Wherever a method is named below, the value is a machine-learned estimate of what it would give, not a calculation or measurement. Some random noise has been added.

We report the estimated HSE06 pairing energy (isolated neutral defects minus neutral pair, positive if bound) for a single Cu interstitial immediately neighbouring a single Nb interstitial in zinc-blende AlAs as 0.82 eV.
The value we adopt for the estimated HSE06 interstitial detachment energy (cost of moving the added interstitial far from the cluster, all species neutral) of Si containing vanadium at an interstitial site attached to a vacancy with three B on neighbouring lattice sites is 3.57 eV.
The defect-pair binding energy (all species neutral, positive for attraction) obtained with estimated HSE06 for Li on the Ge sublattice as a nearest neighbour of the As_Si substitutional defect in SiGe is 2.0 eV.
Estimated bulk-to-interface transfer energy (dopant energy at the best interface site minus that in the semiconductor) for the Ni2Ge/Si(110) interface with the Ge_Si substitutional defect (remark: an idealized interface) (estimated r2SCAN): 0.0 eV.
In the case of CaF2(111) (fluorite structure) coated with Os(0001), with 7.9 atoms/nm² of Cl at the boundary (remark: this method failed a lab check: a work of adhesion's change between two substrates), the relaxed film-substrate work of separation from estimated r2SCAN+rVV10 is about 0.37 J/m2.
Here the best-site segregation energy for the Ni3Ge/Si(110) heterointerface hosting the S-on-Si substitution (remark: an idealized interface) is given by estimated r2SCAN as -1.64 eV.
If estimated HSE06 is used for the nearest-neighbour configuration of N at a site normally held by O and one N atom in place of a host O atom in rock-salt MgO, the resulting pair binding energy (neutral charge states, negative if unbound) is -0.6 eV.
For reference, the estimated HSE06 pairwise binding energy for the Bi_O substitutional defect adjacent to a single Zr interstitial in SrTiO3 (I4/mcm) (remark: all defects neutral) is about 2.9 eV.
Next is the CuSe2/Si(001) heterointerface hosting Co at an interstitial site (remark: an idealized interface), where estimated r2SCAN puts the segregation energy (energy change on moving the dopant from inside the semiconductor to its most stable interface site) at about -1.1 eV.
In estimated r2SCAN, the work of adhesion (energy per area to part the interface into relaxed surfaces, leaving the impurity where the energy is lower) associated with the Pb(111)/B-ended aluminium diboride-type TaB2(0001) stack with 1.3e15 atoms/cm² of B between the layers (remark: not checked against measurements) is 0.97 J/m².
The estimated HSE06 data give the pair binding energy for As substituting for Ga next to a single Co interstitial in GaSb (remark: all defects neutral) as 0.8 eV.
The separation energy per unit area (after relaxation, impurity kept on the side that minimizes the energy) obtained with estimated r2SCAN for Na(110) on bixbyite-type Sc2O3(110) with an amount of Cl equivalent to 3/4 ML trapped beneath the film (remark: not checked against measurements) is 1.2 J/m².
The estimated r2SCAN+rVV10 number for the relaxed work of separation (impurity left on the energetically preferred surface) of the interface between NiAl(110) and Ni2Si(210) (Co2Si structure) containing an amount of P equivalent to 0.14 ML (remark: this method has passed no lab check, and failed one on pairs that react) is about 2.71 J/m².
For the association energy (energy released on pairing, with all species neutral) of the nearest-neighbour configuration of La at a site normally held by B and a single As vacancy in zinc-blende BAs, estimated HSE06 yields about 4.8 eV.
